Crystal; Symmetry; Theory; K0 [GPa]
YInGe; I4/mmm; ML-DFT-r2SCAN; 68